Predictions of a model fitted to DFT for real and hypothetical materials (not first-principles results).

Formula, Space group, System, Method, Remark, Result
Na3Tl2I5, P-1, -, ML-r2SCAN+rVV10, -, hole mass 1.12 m_e
TiLi5N3, "Imm2, orthorhombic", "neutral V_{N} defect, in the nitrogen-rich limit", ML-r2SCAN, -, formation energy 4.38 eV
PbS, "P42/m, tetragonal", "S_{i} defect, at the allowed chemical potentials that minimize its formation energy", ML-r2SCAN with HSE06 band edges, further charges may be stable, formation energy with Fermi level in mid gap 0.82 eV
Li4FeSeO6, C2, -, ML-r2SCAN+U, -, hole mass 14.3 m_e